Surrogate-model predictions

compound, functional, remark, ideal work of separation [J m-2]
tetragonal hafnium dihydride (112) on tetragonal niobium phosphide (103), ML-r²SCAN+rVV10, -, 2.61
cubic Co2MnGa(100) on trigonal silver subfluoride (10-10), ML-r²SCAN+rVV10, -, 2.58
orthorhombic SrNbO3(101) on hexagonal Ta2AlC(0001), ML-r²SCAN+rVV10, -, 3.25
cubic YMg(110) on tetragonal tin dioxide (110), ML-r²SCAN+rVV10, this method failed a lab check: work of separation, 3.47
β′-NbRu(101) on hexagonal aluminum nitride (11-20), ML-r²SCAN+rVV10, this method failed a lab check: work of separation, 2.92
PbFCl-type barium hydride chloride (001) on cubic boron arsenide (110), ML-r²SCAN+rVV10, -, 0.25
Fm-3m Pt(111) on I41/amd Mg2NF(100), ML-r²SCAN+rVV10, this method failed a lab check: work of separation, 2.06
cubic lithium chloride (100) on palmierite-type strontium orthovanadate (01-12), ML-r²SCAN+rVV10, -, 0.68
Pm-3m Fe4N(110) on R-3m B13C2(01-12), ML-r²SCAN+rVV10, -, 4.97
PbFCl-type barium hydride bromide (001) on cubic sodium fluoride (100), ML-r²SCAN+rVV10, -, 0.24
hexagonal molybdenum monocarbide (10-10) on tetragonal silver orthosilicate (111), ML-r²SCAN+rVV10, this method failed a lab check: work of separation, 1.54
tetragonal Nb5Se4(110) on α-ZnAl2S4(100), ML-r²SCAN+rVV10, this method failed a lab check: work of separation, 0.56
Fm-3m GeTe(100) on Fd-3m ZnCr2O4(100), ML-r²SCAN+rVV10, -, 1.22
trigonal zirconium ditelluride (0001) on tetragonal Zr5Te4(100), ML-r²SCAN+rVV10, -, 0.33
tetragonal Ta2Ni(110) on rhombohedral aluminum fluoride (0001), ML-r²SCAN+rVV10, this method failed a lab check: work of separation, 1.57
Pnnm CuSe2(010) on P-3m1 Ag2BaS2(0001), ML-r²SCAN+rVV10, this method failed a lab check: work of separation, 0.56
monoclinic neodymium diselenide (100) on cubic lanthanum nitride (100), ML-r²SCAN+rVV10, -, 0.8
Pm-3m YMg(100) on Pnnm PtGe2(010), ML-r²SCAN+rVV10, -, 3.13
cubic scandium trialuminide (110) on rhombohedral rhodium trifluoride (10-14), ML-r²SCAN+rVV10, this method failed a lab check: work of separation, 4.64
cubic sodium sulfide (111) on cubic copper(I) bromide (110), ML-r²SCAN+rVV10, -, 0.26
Cu3Au(111) in contact with vanadium nitride (110), ML-r²SCAN+rVV10, "this method has passed no lab check, and failed one on pairs that react", 2.7
B2 PrMg(110) on trigonal hafnium ditelluride (0001), ML-r²SCAN+rVV10, -, 1.28
tetragonal VNi3(112) on cubic cadmium fluoride (111), ML-r²SCAN+rVV10, this method failed a lab check: work of separation, 1.32
A15 trichromium silicide (100) on tetragonal chromium dioxide (101), ML-r²SCAN+rVV10, -, 3.06
chalcopyrite magnesium germanium phosphide (110) on tetragonal Cu2HgGeS4(110), ML-r²SCAN+rVV10, -, 1.02
hexagonal technetium(0001) on rhombohedral KLaTe2(0001), ML-r²SCAN+rVV10, this method failed a lab check: work of separation, 0.37
hexagonal LaGa2(10-11) on delafossite PtCoO2(01-12), ML-r²SCAN+rVV10, -, 2.21
cubic lanthanum dihydride (110) on bcc niobium(111), ML-r²SCAN+rVV10, -, 2.14
α-CdP2(100) on orthorhombic RbO(011), ML-r²SCAN+rVV10, -, 0.41
Fm-3m YH2(110) on P4/mbm Hf3Si2(100), ML-r²SCAN+rVV10, -, 2.26
Pm-3m Ni3Si(100) on Cmcm TlI(010), ML-r²SCAN+rVV10, this method failed a lab check: work of separation, 1.35
chalcopyrite magnesium germanium arsenide (001) on orthorhombic Ba2PdF6(100), ML-r²SCAN+rVV10, -, 1.33